Estimates from a network trained on simulations for known or invented materials:

Within ML-DFT-r2SCAN, Ge3B2N6 (I-43m) is found to have a formation energy per atom of -0.36 eV per atom.
Mg14AsGa (P-6m2) was studied in ML-DFT-r2SCAN, where its formation energy per atom equals -0.07 eV per atom.